Properties predicted by machine learning for materials that may not exist.

According to ML-r2SCAN, BaSF in C2, no. 5 (at a temperature of 300 K) has a κ_lat without phonon-isotope scattering of 2.14 W/(m·K).

At the ML-r2SCAN level, the bismuth thorium oxide Bi4ThO12 in P-31m, no. 162 (at a temperature of 300 K) shows a κ_lat without phonon-isotope scattering of 6.7 W/(m·K).

According to ML-r²SCAN+U, the manganese vanadium oxide MnVO4 in I4_1md, no. 109 (at a temperature of 300 K) has a κ_lat without phonon-isotope scattering of 9.5 W/(m·K).

According to ML-r2SCAN, the vanadium selenide V7Se8 in P-1, no. 2 (at a temperature of 300 K) has a κ_lat without phonon-isotope scattering of 5.7 W/(m·K).

At the ML-r2SCAN level, MnSi6IrO16 in R3, no. 146 (at a temperature of 300 K) shows a κ_lat without phonon-isotope scattering of 2.85 W/(m·K).

According to ML-r2SCAN, Ba4P6N12S in I-43m, no. 217 (at a temperature of 300 K) has a κ_lat without phonon-isotope scattering of 6.7 W/(m·K).

At the ML-r2SCAN level, FeIn2Ti3Li2NaO12 in Pnma, no. 62 (at a temperature of 300 K) shows a κ_lat without phonon-isotope scattering of 3.6 W/(m·K).

According to ML-r2SCAN, InGeSiP in Pmn21 (at 300 K) has a κ_lat without phonon-isotope scattering of 34 W/(m·K).

According to ML-r²SCAN+rVV10, the scandium bismuth telluride ScBiTe3 in R3m, no. 160 (temperature: 300) has a κL (avg., isotopically pure, 300 K, r2SCAN-BTE) of 2.46 W/(m·K).

According to ML-r²SCAN+rVV10, the lithium barium phosphide Li3BaP2 in C2/m, no. 12 has a κL (avg., isotopically pure, 300 K, r2SCAN-BTE) of 2.18 W/(m·K).

According to ML-r2SCAN, Mn3Mg2SeS4 in I-4m2, no. 119 (at a temperature of 300 K) has a κ_lat without phonon-isotope scattering of 12.1 W/(m·K).

According to ML-r2SCAN, the magnesium indium aluminum telluride MgInAlTe4 in I-4, no. 82 has a κL (avg., isotopically pure, 300 K, r2SCAN-BTE) of 3.8 W/(m·K).

According to ML-r2SCAN, LiCu5Al6Te12 in P2221 has a κL (avg., isotopically pure, 300 K, r2SCAN-BTE) of 4.3 W/(m·K).

According to ML-r²SCAN+rVV10, HfSeS2 in P2_1/m, no. 11 (at a temperature of 300 K) has a κ_lat without phonon-isotope scattering of 10.3 W/(m·K).

At the ML-r²SCAN+rVV10 level, C12H10Hg in P21/c (temperature: 300) shows a κL (avg., isotopically pure, 300 K, r2SCAN-BTE) of 1.25 W/(m·K).

At the ML-r2SCAN level, the aluminum thallium gallium telluride AlTlGa2Te6 in P2_1, no. 4 shows a κL (avg., isotopically pure, 300 K, r2SCAN-BTE) of 0.53 W/(m·K).

According to ML-r²SCAN+rVV10, ordered Na0.5Li0.5CrTe2 in P6_3/mmc, no. 194 (at a temperature of 300 K) has a κ_lat without phonon-isotope scattering of 2.72 W/(m·K).

According to ML-r2SCAN, Ca7SeS6 in P-1 has a κL (avg., isotopically pure, 300 K, r2SCAN-BTE) of 8.9 W/(m·K).

According to ML-r2SCAN, LaGa3P4 in Cm has a κL (avg., isotopically pure, 300 K, r2SCAN-BTE) of 5.5 W/(m·K).

According to ML-r²SCAN+U, the barium molybdenum oxide Ba2MoO5 in Ibam, no. 72 (at a temperature of 300 K) has a κ_lat without phonon-isotope scattering of 1.46 W/(m·K).

At the ML-r2SCAN level, the lithium indium titanium oxide LiInTiO4 in Pnma, no. 62 (at a temperature of 300 K) shows a κ_lat without phonon-isotope scattering of 3.08 W/(m·K).

According to ML-r²SCAN+rVV10, ordered ZnTe0.25S0.75 in R3m, no. 160 has a κL (avg., isotopically pure, 300 K, r2SCAN-BTE) of 12.4 W/(m·K).

According to ML-r²SCAN+U, Mg3Gd2Ge2O10 in P-42m, no. 111 (at a temperature of 300 K) has a κ_lat without phonon-isotope scattering of 4.2 W/(m·K).

According to ML-r²SCAN+U, the titanium vanadium oxide Ti3VO8 in C222, no. 21 (at a temperature of 300 K) has a κ_lat without phonon-isotope scattering of 8.1 W/(m·K).